Estimated by a model fitted to DFT

| formula | method | remark | interface separation energy [J/m2] |
|---|---|---|---|
| W2C (010) (Pbcn) on top of Nb5B6 (010) (Cmmm) | ML-predicted r2SCAN+rVV10 | - | 5.1 |
| Fm-3m VN(100) on P41212 TeO2(101) | ML-predicted r2SCAN+rVV10 | this method failed a lab check: work of separation | 0.8 |
| Ir (111) (Fm-3m) on top of Fe4N (111) (Pm-3m) | ML-predicted r2SCAN+rVV10 | - | 6.4 |
| Hf3Ge2 (111) (P4/mbm) on top of Ni3N (0001) (P6322) | ML-predicted r2SCAN+rVV10 | - | 4.6 |
| V3Sb (100) (Pm-3n) on top of CaO (100) (Fm-3m) | ML-predicted r2SCAN+rVV10 | this method failed a lab check: work of separation | 1.8 |
| SrF2 (110) (Fm-3m) on top of ZnSnAs2 (100) (I-42d) | ML-predicted r2SCAN+rVV10 | - | 0.5 |
| Mo3Ga (110) (Pm-3n) on top of AlAsO4 (10-12) (P3121) | ML-predicted r2SCAN+rVV10 | this method failed a lab check: work of separation | 3.4 |
| ScRh3 (110) (Pm-3m) on top of Ti5Al2C3 (0001) (R-3m) | ML-predicted r2SCAN+rVV10 | - | 5.2 |
| P63/mmc Ti2GaC(0001) on P-3m1 MgBe2N2(0001) | ML-predicted r2SCAN+rVV10 | this method failed a lab check: work of separation | 3.4 |
| VFeSb (110) (F-43m) on top of Bi2MgO6 (110) (P42/mnm) | ML-predicted r2SCAN+rVV10 | - | 4.8 |
| Zr (10-10) (P63/mmc) on top of SiO2 (001) (P41212) | ML-predicted r2SCAN+rVV10 | this method failed a lab check: work of separation | 3.2 |
| CaI2 (0001) (P-3m1) on top of CuGaS2 (110) (I-42d) | ML-predicted r2SCAN+rVV10 | - | 0.2 |
| P63/mmc Dy(10-10) on P-6m2 WC(11-20) | ML-predicted r2SCAN+rVV10 | - | 3.7 |
| P6/mmm ScB2(0001) on Fm-3m Li2Te(111) | ML-predicted r2SCAN+rVV10 | this method failed a lab check: work of separation | 1 |
| LaS (100) (Fm-3m) on top of KZnF3 (100) (Pm-3m) | ML-predicted r2SCAN+rVV10 | this method failed a lab check: work of separation | 1.3 |
| PtSn (10-10) (P63/mmc) on top of SrPd2 (100) (Fd-3m) | ML-predicted r2SCAN+rVV10 | - | 2.3 |
| Fddd Sc2Te3(001) on Fd-3m ZnGa2O4(110) | ML-predicted r2SCAN+rVV10 | - | 1.2 |
| I4/mcm SrS2(112) on Fm-3m NiO(100) | ML-predicted r2SCAN+rVV10 | - | 1.1 |
| R-3c Ti2O3(0001) on Fm-3m LiI(111) | ML-predicted r2SCAN+rVV10 | this method failed a lab check: work of separation | 1 |
| TiO2 (101) (P42/mnm) on top of OsAs2 (010) (Pnnm) | ML-predicted r2SCAN+rVV10 | - | 0.7 |
| PaIr3 (100) (Pm-3m) on top of NdOBr (001) (P4/nmm) | ML-predicted r2SCAN+rVV10 | this method failed a lab check: work of separation | 0.8 |
| PaIr3 (110) (Pm-3m) on top of AlF3 (10-14) (R-3c) | ML-predicted r2SCAN+rVV10 | this method failed a lab check: work of separation | 1.2 |
| W (100) (Im-3m) on top of BaCl2 (100) (Pnma) | ML-predicted r2SCAN+rVV10 | this method failed a lab check: work of separation | 1 |
| WC (11-20) (P-6m2) on top of BaTe (100) (Fm-3m) | ML-predicted r2SCAN+rVV10 | this method failed a lab check: work of separation | 1.6 |
| Zr (10-10) (P63/mmc) on top of Mo3Ga (100) (Pm-3n) | ML-predicted r2SCAN+rVV10 | - | 4.9 |
| Mo (110) (Im-3m) on top of PtF4 (110) (Fdd2) | ML-predicted r2SCAN+rVV10 | this method failed a lab check: work of separation | 4.3 |
| Ni (111) (Fm-3m) on top of Ga2O3 (0001) (R-3c) | ML-predicted r2SCAN+rVV10 | this method failed a lab check: work of separation | 1.5 |
| Pt2Si (101) (I4/mmm) on top of Au2O3 (010) (Fdd2) | ML-predicted r2SCAN+rVV10 | this method failed a lab check: work of separation | 2.3 |
| Pn-3m SiC2N4(100) on Fm-3m Li3Sb(100) | ML-predicted r2SCAN+rVV10 | - | 1.5 |
| C (0001) (P63/mmc) on top of BaZrO3 (100) (Pm-3m) | ML-predicted r2SCAN+rVV10 | this method failed a lab check: work of separation | 0.5 |
| Fm-3m LaTe(100) on Fm-3m NaI(100) | ML-predicted r2SCAN+rVV10 | this method failed a lab check: work of separation | 0.7 |
| Pm-3m YMg(110) on Fm-3m NaCl(100) | ML-predicted r2SCAN+rVV10 | this method failed a lab check: work of separation | 0.3 |